Predictions of a model fitted to DFT for possibly hypothetical materials

formula, functional, remark, result
"orthorhombic Na2PtO2(011)/SiC(100) (F-43m), coincidence cell 2", ML-r2SCAN+rVV10, this method failed a lab check, work of separation 1.93 J/m²
β-Al0.75Ga1.25O3/β-Al0.75In0.25GaO3 (substrate: β-LuGaO3(−201)), an ML model of a dielectric-dependent hybrid + spin-orbit coupling, this method failed a lab check, electron barrier from the first layer into the second -0.06 eV
Co(0001) on a β-silicon nitride-structured Si3N4(10−10) substrate, ML-r2SCAN+rVV10 with HSE06 band edges, -, electron barrier 3.60 eV
P63/mmc Ti3SiC2(0001) on P41212 TeO2(101), ML-r2SCAN+rVV10 with HSE06 band edges, this method failed a lab check, electron barrier 1.58 eV